Machine-learning estimates, not calculations

We ran ML-estimated r2SCAN+rVV10 on a HfN(100) [Fm-3m]/YCo5(10-10) [P6/mmm] junction and found that its interface separation energy is 3.91 J m-2.
When F-43m BeTe(111)A on Fm-3m Be2C(111) is calculated with ML-estimated r2SCAN+rVV10, the interface separation energy is 0.54 J m-2.